Within ML-r2SCAN meta-GGA, Ba2CuZn6Pd (R-3m) is found to have an ε2^inter(1 eV) of 38.4.
YZrGa2 (Cmcm) was studied in ML-r2SCAN meta-GGA, where its ε2^inter(1 eV) equals 27.5.
CuInTiSe2S (Cmcm) was studied in ML-r2SCAN meta-GGA, where its ε2^inter(1 eV) equals 14.6.
Within ML-r2SCAN+rVV10, MgZn2Sb2 (Pca2_1) is found to have an ε2^inter(1 eV) of 1.92.
Within ML-r2SCAN meta-GGA, Tm5Si3C (P6_3/mcm) is found to have an ε2^inter(1 eV) of 22.9.
Within ML-r2SCAN meta-GGA, SbAl10 (Fd-3m) is found to have an ε2^inter(1 eV) of 104.
Ti3MoRh2 (P4/mmm) was studied in ML-r2SCAN meta-GGA, where its ε2^inter(1 eV) equals 49.3.
Within ML-r2SCAN meta-GGA, Pt6SiZn (R-3m) is found to have an ε2^inter(1 eV) of 36.8.
Within ML-r2SCAN meta-GGA, Ca2Au3Sn4Si2 (Cmmm) is found to have an ε2^inter(1 eV) of 33.1.
Within ML-r2SCAN meta-GGA, Ca2CuNiC2 (Pmmm) is found to have an ε2^inter(1 eV) of 9.2.
Within ML-r2SCAN meta-GGA, Ca3Y2Cu3Ag24 (P4/mmm) is found to have an ε2^inter(1 eV) of 34.7.
Mg3Pd2Zn2 (C2/m) was studied in ML-r2SCAN meta-GGA, where its ε2^inter(1 eV) equals 28.1.